BeGeRb2Te4 in C2, no. 5, temperature: 300 by ML-r²SCAN -> isotopically pure average lattice thermal conductivity at room temperature (r2SCAN, BTE) 0.51 W/(m K)